Estimates, from a fitted model

For each compound: ML-estimated polycrystalline shear modulus [GPa]; ML-estimated volume per atom [Å³]
Lu2Co0.96Rh0.04Ga8: 48.9 17.36
Rb0.85Cs0.15ReO4: 9.4 19.15
Ba1 Fe1 O6 Y1 Zr1: 79 13.17
EuNb3Ge3Au5: 38.0 18.05
Eu2 Ge2 Mg1 O9 Zn1: 50 12.97
Os3B: 160 11.97
Ta0.71Zr0.29B: 205 11.59
tetragonal Al2 Ca1 La2 Se7 [I4/mmm]: 26.0 25.6
S7 Sc2 Zr2: 33.9 21.6
Ca1 Co3: 39.8 15.09
Eu2 O11 Ru4 Sr2: 68 12.23
Ni0.9Au0.1: 77 11.53
K0.6Na0.4F [Fm-3m]: 20.8 16.19
cubic Zn0.8Co6.32W0.792Mo0.088 [Pm-3m]: 90 11.71
Ge3 Ho3 Li2: 53 20.5
hexagonal Al1 B1 V2 [P63/mmc]: 120 12.00